Properties predicted by machine learning for possibly hypothetical materials (not calculations):

Within ML-DFT (r2SCAN), SrYAl₁₅Ni₃Pd₂ (space group P6̄m2) is found to have a plasma frequency ωp of 4.00 eV.

Within ML-DFT (r2SCAN), La₂Ir₅SnB₂ (space group P4/mbm) is found to have a plasma frequency ωp of 3.11 eV.

Within ML-DFT (r2SCAN), O₄Ni₇Ge₆ (space group Im3̄m) is found to have a plasma frequency ωp of 2.83 eV.

Within ML-DFT (r2SCAN), HfAlZnIn (space group F4̄3m) is found to have a plasma frequency ωp of 5.54 eV.

Hf₃GeN (space group Cmcm) was studied in ML-r²SCAN, from the Fermi surface, where its mean intraband plasma frequency equals 3.59 eV.

Within ML-DFT (r2SCAN), CaYMg6 (space group Pbca) is found to have a plasma frequency ωp of 3.78 eV.

Sc₄GaC₂Sb (space group P6̄m2) was studied in ML-DFT (r2SCAN), where its plasma frequency ωp equals 4.57 eV.

CeMg₂Ni₉ (space group R3̄m) was studied in ML-DFT (r2SCAN), where its plasma frequency ωp equals 2.68 eV.

Within ML-r²SCAN+rVV10, Ba₆Sr₃In₃Bi₃As₄ (space group P4/mmm) is found to have a plasma frequency ωp of 1.50 eV.

Hf₃Sc₃GaPt (space group Pmmn) was studied in ML-DFT (r2SCAN), where its plasma frequency ωp equals 2.40 eV.

Th₈Ru₃Pd₂ (space group Cmmm) was studied in ML-DFT (r2SCAN), where its plasma frequency ωp equals 2.67 eV.

Ba₃Sr₄Ca₉IrPt₃ (space group Pmn2₁) was studied in ML-r²SCAN+rVV10, where its plasma frequency ωp equals 1.71 eV.

Within ML-DFT (r2SCAN), Y₁₂TaAl₁₂Co₈Pd₃ (space group P4mm) is found to have a plasma frequency ωp of 2.07 eV.

Within ML-DFT (r2SCAN), Sc₂BaAl₂ (space group P4/mbm) is found to have a plasma frequency ωp of 2.62 eV.

Sr2CuNbS5 (space group Cmc21) was studied in ML-DFT (r2SCAN), where its plasma frequency ωp equals 0.69 eV.

Within ML-DFT (r2SCAN), Zr4Ir12P (space group Im-3m) is found to have a plasma frequency ωp of 3.63 eV.